At the ML-r2SCAN level, Ca3Pt11 (#71) shows an ε_2^inter(1 eV) of 47.4. According to ML-r2SCAN, BaIr2O5 (#166) has an ε_2^inter(1 eV) of 6.8. According to ML-r2SCAN, Cd4Ni4Ag4PtAu3 (#164) has an ε_2^inter(1 eV) of 29.0. According to ML-r2SCAN, Ca3Zn2Au4 (C2/m) has an ε_2^inter(1 eV) of 20.5. At the ML-r2SCAN level, SrIrO3 (#164) shows an ε_2^inter(1 eV) of 1.32. At the ML-r2SCAN level, Li2Be6AgPt9 (#31) shows an ε_2^inter(1 eV) of 29.0. According to ML-r2SCAN, Cu5PdBi2 (#55) has an ε_2^inter(1 eV) of 39.2. According to ML-r2SCAN, Mn6Fe2Si9Ge3Pd4 (C2) has an ε_2^inter(1 eV) of 30.5. At the ML-r2SCAN level, BaYV2Bi2Pd11 (I4/mmm) shows an ε_2^inter(1 eV) of 37.1. According to ML-r2SCAN, YScAuBa (F-43m) has an ε_2^inter(1 eV) of 27.4. According to ML-r2SCAN, LaWAsO (P4/nmm) has an ε_2^inter(1 eV) of 2.86. At the ML-r2SCAN level, LaMg2Al9 (#166) shows an ε_2^inter(1 eV) of 73. At the ML-r2SCAN level, Ca3GaNi2Sn (#38) shows an ε_2^inter(1 eV) of 24.8. At the ML-r2SCAN level, KFeCu3Ni3S8 (#2) shows an ε_2^inter(1 eV) of 14.2. At the ML-r2SCAN level, La3Co3Ge (#194) shows an ε_2^inter(1 eV) of 35.7. According to ML-r2SCAN, Pt12ZnGa3 (#123) has an ε_2^inter(1 eV) of 24.6. According to ML-r2SCAN, YRuSi3 (#107) has an ε_2^inter(1 eV) of 26.7. At the ML-r2SCAN level, Y5ScGe5Ir (#127) shows an ε_2^inter(1 eV) of 24.6. According to ML-r²SCAN+U, PtNiO2 (P63/mmc) has an ε_2^inter(1 eV) of 10.7. According to ML-r2SCAN, Sr2Rh2AgSi3 (#38) has an ε_2^inter(1 eV) of 26.4. At the ML-r²SCAN+rVV10 level, Ca3Eu6AsS2 (#99) shows an ε_2^inter(1 eV) of 13.0. According to ML-r2SCAN, Pt3AlSi5 (#15) has an ε_2^inter(1 eV) of 21.3. According to ML-r2SCAN, Ca2InAl (P4/mmm) has an ε_2^inter(1 eV) of 10.6. According to ML-r2SCAN, Y6P5Te (I4/m) has an ε_2^inter(1 eV) of 0.303. At the ML-r2SCAN level, InAlSn (P63/mmc) shows an ε_2^inter(1 eV) of 87. At the ML-r2SCAN level, Ba2Pd6InGa (#160) shows an ε_2^inter(1 eV) of 29.2. At the ML-r2SCAN level, WFeNiZn (#216) shows an ε_2^inter(1 eV) of 36.0. According to ML-r2SCAN, Sc5Zr2 (#15) has an ε_2^inter(1 eV) of 33.4. At the ML-r2SCAN level, NbCu3Ge2 (#12) shows an ε_2^inter(1 eV) of 33.8. At the ML-r2SCAN level, MgMnCuSi2 (#119) shows an ε_2^inter(1 eV) of 24.5. At the ML-r2SCAN level, Mg6AgAu5 (#65) shows an ε_2^inter(1 eV) of 24.5. According to ML-r2SCAN, Y4Hf3Zr2Pt3S3 (#26) has an ε_2^inter(1 eV) of 25.4.